README: all listed values are machine-learned estimates of what the stated method would give and should not be cited as calculations or measurements. Some random noise has been added.

Based on surrogate r²SCAN, the dopant segregation energy for the PtGe/Si(111) interface with interstitial N (remark: an idealized interface) is estimated at -0.34 eV.
The surrogate r²SCAN functional places the solute segregation energy (energy with the dopant at its preferred interface site less that with it in the semiconductor) for P at a site normally held by Ge at the interface that Ge(111) forms with CoSi (remark: an idealized interface) at -1.3 eV.
Within surrogate r²SCAN, the dopant segregation energy (positive if the dopant prefers the semiconductor interior to every interface site) for the Hf interstitial at an interface site in the Y₃Ge₅/Si(111) stack (remark: an idealized interface) comes to -0.7 eV.
For the Fe interstitial at the Ge(110) face beneath a layer of ZrGe (FeB type) (remark: an idealized interface), surrogate r²SCAN gives the best-site segregation energy as about -2.8 eV.
Modelling Te at a site normally held by Si where Cr meets SiGe(110) (remark: an idealized interface) with surrogate r²SCAN, one finds that the energy of segregation (dopant at the optimal interface site minus dopant in the semiconductor) is -1.4 eV.
For C on the Si sublattice in the interfacial region of Sc (hcp)/Si(001) (remark: an idealized interface), we find the surrogate r²SCAN best-site segregation energy to be -0.9 eV.
Q: What is the surrogate r²SCAN interface segregation energy (lowest-energy interface site minus semiconductor bulk site) for an extra Pd atom between lattice sites at the interface of W (bcc) on Si(001) (remark: an idealized interface)? A: about -1.38 eV.
The surrogate r²SCAN functional places the interface segregation energy (lowest-energy interface site minus semiconductor bulk site) for one Cu atom in an interstitial position sitting between the Ag (fcc) film and the Ge(001) surface (remark: an idealized interface) at -0.86 eV.
